Machine-learning estimates, not calculations

When a nearest-neighbor pair of a Co interstitial and Ti substituting for C in C (Fd-3m) is calculated with estimated HSE06 (remark: shallow levels aren't counted), the transition level for 0/-1 relative to the VBM is 4.47 eV.

When the nearest-neighbour pair of Re substituting for Al and Si on the Al sublattice in wurtzite AlN is calculated with ML-estimated HSE06 (remark: shallow levels aren't counted), the +1/0 level, VBM-referenced is 3.98 eV.

We ran ML-estimated HSE06 on the Zn_Ge substitutional defect and Zn occupying one Ge site on neighbouring sites in germanium (remark: shallow levels aren't counted) and found that its ε(-2/-3) − E_V is 0.49 eV.

When the S_O substitutional defect with a single Sr atom replacing Al as its nearest neighbour in corundum (Al2O3) is calculated with ML-HSE06 (remark: shallow levels aren't counted), the 0/-1 ionization level above the VBM is 2.59 eV.

When aluminum replacing a boron atom paired with strontium at a boron site in h-BN is calculated with surrogate HSE06 (remark: shallow levels aren't counted), the energy of the 0/-1 transition above the valence band top is 2.5 eV.

We ran ML-predicted HSE06 on Ca on Hf's site next to Ta on Zr's site in Hf0.5Zr0.5O2 in hafnia's polar orthorhombic form, with Hf and Zr in alternate (001) planes (remark: shallow levels aren't counted) and found that its ε(+1/-1) above the valence band maximum is 0.99 eV.

We ran ML-predicted HSE06 on a nearest-neighbor pair of a C atom at an interstitial site and a Hf atom occupying a Si site in beta-Si3N4 (remark: shallow levels aren't counted) and found that its (+1/0) level measured from the valence band maximum is 2.03 eV.

We ran estimated HSE06 on the Al_Si-O_Si pair in 4H-SiC (P63mc) (remark: shallow levels aren't counted) and found that its transition level above valence band (+1/0) is 1.09 eV.

We ran ML-HSE06 on substitutional Sb on the Si site and substitutional As on the Si site side by side in α-quartz SiO2 (remark: shallow levels aren't counted) and found that its thermodynamic 0/-2 level above the valence band is 5.68 eV.

We ran ML-HSE06 on C substituting for Hf and an interstitial F atom side by side in monoclinic HfO2 (P21/c) (remark: shallow levels aren't counted) and found that its +1/0 thermodynamic level (from VBM) is 0.82 eV.

When a complex of iron in place of one tungsten atom and a Na_W substitution in tungstenite (WS2) (P63/mmc) is calculated with ML-estimated HSE06 (remark: shallow levels aren't counted), the transition level above valence band (-2/-3) is 1.18 eV.

We ran ML-HSE06 on a complex of Sn substituting for W and the Se vacancy in bulk 2H-WSe2 (remark: shallow levels aren't counted) and found that its energy of the -1/-2 transition above the valence band top is 0.84 eV.

We ran ML-predicted HSE06 on the Ca_In-S_O complex in bixbyite In2O3 (remark: shallow levels aren't counted) and found that its location of ε(+1/-1) above the valence band edge is 2.1 eV.

When the Mg_Be-Ti_Be pair in wurtzite BeO is calculated with ML-predicted HSE06 (remark: shallow levels aren't counted), the 0/-2 charge-state transition energy above the VBM is 8.42 eV.

We ran ML-estimated HSE06 on interstitial Co adjacent to Mo at a site normally held by Al in rhombohedral LaAlO3 (remark: shallow levels aren't counted) and found that its ε(-1/-2) above the valence band maximum is 5.12 eV.

When the Te_Si-Co_i complex in Si-I is calculated with ML-HSE06 (remark: shallow levels aren't counted), the +3/+2 thermodynamic level (from VBM) is 0.13 eV.

When the W_Ga-Co_i complex in wurtzite GaN is calculated with estimated HSE06 (remark: shallow levels aren't counted), the +5/+4 charge-state transition energy above the VBM is 0.34 eV.

When Cl at an As site paired with substitutional Sb on the In sublattice in In0.5Ga0.5As, with In and Ga in alternate (001) planes (the real alloy is mostly random) is calculated with ML-estimated HSE06 (remark: shallow levels aren't counted), the E(+2/0) − E_VBM is 0.5 eV.

When a vanadium interstitial adjacent to a Li-on-Zr substitution in baddeleyite (ZrO2) is calculated with ML-HSE06 (remark: shallow levels aren't counted), the (2+/0) thermodynamic transition level above the valence band edge is 1.08 eV.

When the first-neighbour pair formed by a single Li interstitial and Ti on the Sc sublattice in cubic Sc2O3 is calculated with estimated HSE06 (remark: shallow levels aren't counted), the +2/+1 thermodynamic level (from VBM) is 3.69 eV.

We ran ML-HSE06 on the Ti_Mg-N_i pair in rock-salt MgO (remark: shallow levels aren't counted) and found that its +1/0 thermodynamic level (from VBM) is 3.58 eV.

When Al on Zn's site next to interstitial F in wurtzite ZnO is calculated with ML-estimated HSE06 (remark: shallow levels aren't counted), the (+1/0) level measured from the valence band maximum is 0.07 eV.

We ran estimated HSE06 on a nearest-neighbor pair of a Mn_i interstitial and Li at a Ga site in beta-Ga2O3 (C2/m) (remark: shallow levels aren't counted) and found that its transition level above valence band (+1/0) is 2.29 eV.

When C in place of one La atom next to N replacing an O atom in A-La2O3 is calculated with ML-predicted HSE06 (remark: shallow levels aren't counted), the (+3/0) level measured from the valence band maximum is 2.18 eV.

We ran ML-HSE06 on Ge on Ga's site next to interstitial H in zinc-blende GaP (remark: shallow levels aren't counted) and found that its ε(+2/0) above the valence band maximum is 0.68 eV.

We ran surrogate HSE06 on the K_Zn-Sn_Ga pair in crystalline InGaZnO4, with Ga and Zn ordered in rows (remark: shallow levels aren't counted) and found that its ε(+2/+1) referenced to the valence band edge is 0.3 eV.

We ran ML-predicted HSE06 on a S_O substitution beside C substituting for Ge in quartz-type GeO2 (remark: shallow levels aren't counted) and found that its transition level above valence band (+1/0) is 2.02 eV.

We ran ML-predicted HSE06 on a Fe atom at an interstitial site beside O substituting for Sn in rutile SnO2 (remark: shallow levels aren't counted) and found that its transition level above valence band (+1/0) is 1.89 eV.

We ran ML-HSE06 on a nearest-neighbor pair of a Mn_i interstitial and an extra, interstitial Cu atom in bulk 2H-MoS2 (remark: shallow levels aren't counted) and found that its +1/0 ionization level above the VBM is 1.19 eV.

When tin substituting for yttrium paired with a missing oxygen atom in cubic Y2O3 (Ia-3) is calculated with ML-predicted HSE06 (remark: shallow levels aren't counted), the ε(-1/-2) above the valence band maximum is 4.94 eV.

We ran ML-predicted HSE06 on the 1NN complex of the C_Si substitutional defect with one Te atom in place of a host O atom in hafnon, HfSiO4 (remark: shallow levels aren't counted) and found that its +2/0 thermodynamic level (from VBM) is 2.23 eV.